Machine-learning estimates, not calculations

| Compound | Space group | Case | Theory | Remark | Result |
|---|---|---|---|---|---|
| m-HfO2 | - | complex of Sn occupying one Hf site and a single Hf interstitial at nearest-neighbour separation | ML-HSE06 | shallow levels aren't counted | (+4/+2) level measured from the valence band maximum 3.01 eV |
| m-ZrO2 | - | Ag-on-Zr substitution next to the W-on-Zr substitution | ML-predicted HSE06 | shallow levels aren't counted | 0/-1 charge-state transition energy above the VBM 1.55 eV |
| wurtzite GaN | - | P on the N sublattice immediately neighbouring the Mn interstitial | estimated HSE06 | shallow levels aren't counted | (+3/+2) level measured from the valence band maximum 0.76 eV |
| β-Si3N4 | - | I at a site normally held by N with the Ba-on-Si substitution as its nearest neighbour | ML-predicted HSE06 | shallow levels aren't counted | thermodynamic charge transition level (0/-2) from the valence band 4.55 eV |
| zinc-blende AlAs | - | Se on As's site next to interstitial Ni | surrogate HSE06 | shallow levels aren't counted | E(+1/-1) − E_VBM 2.09 eV |
| BN | F-43m | B atom occupying a N site beside As in place of one B atom | ML-predicted HSE06 | shallow levels aren't counted | ε(0/-1) − E_V 4.82 eV |
| beta-Ga2O3 | C2/m | As on O's site next to F on O's site | surrogate HSE06 | shallow levels aren't counted | +2/+1 ionization level above the VBM 2.04 eV |
| HfZrO4 | Pc | Se at a site normally held by O in the first coordination shell of the Zn-on-Zr substitution, an ordered alloy | surrogate HSE06 | shallow levels aren't counted | ε(+6/+4) − E_V 0.53 eV |